Approximate values from a learned model for possibly hypothetical materials (not first-principles results):

strontium selenite in P21 / ML-r2SCAN meta-GGA / elastic constant (C11): 75 GPa
ZrAg4Zn2 in I4/mmm / ML-r2SCAN meta-GGA / elastic constant (C11): 148 GPa
Co2AlSi2 in P-3m1 / ML-r2SCAN meta-GGA / elastic constant (C11): 339 GPa
Y5SnTe4 in I4/m / ML-r2SCAN+rVV10 / elastic constant (C11): 138 GPa
BaNd2RuO7 in P21/c / ML-r2SCAN meta-GGA / elastic constant (C11): 183 GPa
ScTa4TiCr12 in C2/m / ML-r2SCAN meta-GGA / elastic constant (C11): 299 GPa
Y3NiMo3Sn2 in P-62m / ML-r2SCAN meta-GGA / elastic constant (C11): 170 GPa
GaZnB4 in P6/mmm / ML-r2SCAN meta-GGA / elastic constant (C11): 490 GPa
MgAu2InSn2 in P-4m2 / ML-r2SCAN meta-GGA / elastic constant (C11): 112 GPa
Sr2VMoO6 in Fmm2 / ML-r2SCAN+U / elastic constant (C11): 316 GPa
C2H8Rb2ClN5O3S2 in P-1 / ML-r2SCAN+rVV10 / elastic constant (C11): 26 GPa
K2U3O8(ThO3)2 in P-1 / ML-r2SCAN meta-GGA / elastic constant (C11): 132 GPa
TbPt2Be2 in I4/mmm / ML-r2SCAN meta-GGA / elastic constant (C11): 187 GPa
Al5Zn4Sc in P4/mmm / ML-r2SCAN meta-GGA / elastic constant (C11): 126 GPa
In7Se10 in R32 / ML-r2SCAN+rVV10 / elastic constant (C11): 42 GPa
Sm3Zn2Al in Cmmm / ML-r2SCAN meta-GGA / elastic constant (C11): 110 GPa
W2CoNiIr2Au2 in Pm / ML-r2SCAN meta-GGA / elastic constant (C11): 397 GPa
AlSi2Bi in P2221 / ML-r2SCAN+rVV10 / elastic constant (C11): 119 GPa
Ba5Sn2P6 in Pbam / ML-r2SCAN+rVV10 / elastic constant (C11): 74 GPa
orthorhombic lanthanum orthochromite / ML-r2SCAN+U / elastic constant (C11): 302 GPa
La2Ge2InAl3 in Cm / ML-r2SCAN meta-GGA / elastic constant (C11): 112 GPa
MgTiAgRh in F-43m / ML-r2SCAN meta-GGA / elastic constant (C11): 159 GPa
Fe5Co2Ni in P4/mmm / ML-r2SCAN meta-GGA / elastic constant (C11): 313 GPa
Ba5Zn in P4/mmm / ML-r2SCAN meta-GGA / elastic constant (C11): 22 GPa